Crystal & Space group & Method & Spectral reflectance R(λ) at 633 nm [%] \\
\hline
Sc3Al3Ag3Te2S2 & C2/m, No. 12 & ML-r2SCAN & 46 \\
Ag2NiO2 & C2/m & ML-r2SCAN & 38 \\
TiHf2Te6 & C2/m & ML-r²SCAN+rVV10 & 40 \\
YMgTl & P6_3/mmc, No. 194 & ML-r2SCAN & 54 \\
Fe4GeC2As & Cm, No. 8 & ML-r2SCAN & 54 \\
Ti2O3F3 & R-3m, No. 166 & ML-r2SCAN & 10 \\
VMnCu & P6/mmm & ML-r2SCAN & 56 \\
LaMg2Zn2In2 & R-3m & ML-r2SCAN & 58 \\
ZrPd2Ag & Fm-3m, No. 225 & ML-r2SCAN & 40 \\
Sr2MgCdBi4 & I-4m2, No. 119 & ML-r²SCAN+rVV10 & 30 \\
CsCa2V2Bi3 & P-3m1, No. 164 & ML-r²SCAN+rVV10 & 34 \\
GaPt & Cmcm & ML-r2SCAN & 54 \\
Ti3Cu2Ga4 & C2/m, No. 12 & ML-r2SCAN & 48 \\
Zr4Zn5Ir3Pd16Rh2 & P4/mmm, No. 123 & ML-r2SCAN & 58 \\
Ca2Ni2Al & Immm & ML-r2SCAN & 57 \\
La5Ni6Al11 & Cmmm, No. 65 & ML-r2SCAN & 58 \\
Sr8Al3 & P-1, No. 2 & ML-r2SCAN & 55 \\
Al2Zn6Ni2Rh4W & P-4m2, No. 115 & ML-r2SCAN & 58 \\
Co9In2Ge & P4/mmm, No. 123 & ML-r2SCAN & 64 \\
BaPd4 & P2_1/c, No. 14 & ML-r2SCAN & 53 \\
YMgCuIn & C2/m & ML-r2SCAN & 55 \\
Ca3Mg4 & I4/mmm, No. 139 & ML-r2SCAN & 77 \\
La12ScW3Au2 & F-43m, No. 216 & ML-r2SCAN & 64 \\
Ni2V3Zn4 & C2/m & ML-r2SCAN & 57 \\
Nb6AuBi & Pmma, No. 51 & ML-r2SCAN & 59 \\
Y9Ti2Co9Ni2Ir2 & P3m1, No. 156 & ML-r2SCAN & 56 \\
AgSn2Ge & R-3m, No. 166 & ML-r²SCAN+rVV10 & 81 \\
Sr4Ru3Si5 & Pm-3n, No. 223 & ML-r2SCAN & 43 \\
Al2Fe4GeP & P-31m, No. 162 & ML-r2SCAN & 49 \\
TiTeSe & C2/m, No. 12 & ML-r²SCAN+rVV10 & 39 \\
La3Ru7 & C2, No. 5 & ML-r2SCAN & 63 \\
Si4BP & P4/mcc, No. 124 & ML-r2SCAN & 38 \\